Machine-learning estimates, not calculations

ML-predicted r2SCAN+rVV10 predicts that trigonal La2O3 (01-11)/orthorhombic Ge2ON2 (110) has a separation work of 2.04 J/m2.
ML-predicted r2SCAN+rVV10 predicts that orthorhombic Cu2GeTe3 (010)/tetragonal Rb2CaH4 (001) (remark: this method failed a lab check: work of separation) has a separation work of 0.41 J/m2.